compound  space group  system  method  remark  result
SbPIrRhS8  C2/m  -  ML-r2SCAN+rVV10  without LO-TO splitting  top zone-centre optical mode 473 1/cm
Bi2NiSnO6  R-3  -  ML-r2SCAN+U  -  conduction-band effective mass 0.97 mₑ
NaBiO2  Pna21  Mg-on-Na substitution (Mg_Na)  ML-HSE  further charges may be stable  (+1/0) CTL above the VBM 2.99 eV
Zn4PoSe3  I-42m  temperature: 300  ML-r2SCAN+rVV10  -  r2SCAN-BTE orientationally averaged lattice thermal conductivity at 300 K in the isotopically pure limit 9.6 W/mK
Zr23Sc7AgN22  R3m  -  ML-r²SCAN  -  elastic shear modulus 119 GPa
Al21Si15Sn5Pd7  I4/mcm  -  ML-r²SCAN  -  estimated energy band gap 0.00 eV
Na2Mg2P3O9N  P213  -  ML-r2SCAN and HSE06  -  optical permittivity ε_opt 2.40
Ga0.25In0.75As/In0.375Ga0.625As0.625P0.375 heterostructure (substrate: AlAs(001))  -  -  ML-HSE06+SOC  this method failed a lab check  ΔEc (In0.375Ga0.625As0.625P0.375 relative to In0.75Ga0.25As) 0.41 eV
Hg7P6Ir4  Fdd2  -  ML-HSE  -  estimated energy band gap 0.00 eV
amorphous Sb86Ti14 oxide  -  -  ML-r²SCAN  a learned potential made the glass  static relative permittivity 16.3
SrSn3Sb4  I4mm  -  ML-r2SCAN+rVV10  -  plasma frequency 3.83 eV
InLa–a-ZrO2 interface, with 2 interfacial O atoms per nm²  -  -  ML-r²SCAN  a learned potential made the glass; this method failed a lab check  effective metal work function 3.52 eV